Output of a DFT surrogate for known or invented materials (not first-principles results):

Task: estimate the ML-r2SCAN result for Ni2CoS3 [#156].
Answer: cohesive energy 4.25 eV/atom

Q: What does ML-r2SCAN give for AgLuMgCdSe2S2 [#160]?
A: The cohesive energy is 3.92 eV/atom.

Q: What does ML-r2SCAN give for CaYTa3Ga4Cu2 [#1]?
A: The cohesive energy is 4.82 eV/atom.

Task: estimate the ML-r2SCAN+rVV10 result for Cs3Li4Pa5Tl6Te12Se6 [#10].
Answer: cohesive energy 3.94 eV/atom

Q: What does ML-r2SCAN give for Zn6In5Pb10 [#29]?
A: The cohesive energy is 2.26 eV/atom.

Task: estimate the ML-r2SCAN result for TlFeBr6 [#148].
Answer: cohesive energy 2.41 eV/atom

Task: estimate the ML-r2SCAN+rVV10 result for C10H14Cl2N4O7V2 [C2/c].
Answer: cohesive energy 4.81 eV/atom

Q: What does ML-r2SCAN give for NiCa3La3Mg6Cu8As6 [#129]?
A: The cohesive energy is 3.74 eV/atom.

Q: What does ML-r2SCAN+rVV10 give for Ba2Sc5Ga3NiBi6 [#65]?
A: The cohesive energy is 3.93 eV/atom.

Q: What does ML-r2SCAN+rVV10 give for Ba3Ge4Te [#140]?
A: The cohesive energy is 4.16 eV/atom.

Task: estimate the ML-r2SCAN result for Nb4Co4As3P4 [#139].
Answer: cohesive energy 5.10 eV/atom

Task: estimate the ML-r2SCAN result for Ni5Ir2Ga [#69].
Answer: cohesive energy 5.11 eV/atom